Machine-learning estimates, not calculations

ML-r2SCAN+rVV10 gives PtCoO2 (01-12)/NaNO3 (0001) (remark: this method failed a lab check: work of separation) a work of separation (WoS) of 0.6 J m-2. ML-r2SCAN+rVV10 predicts that Zn (0001)/BP (110) (remark: this method failed a lab check: work of separation) has a work of separation (WoS) of 1.3 J m-2.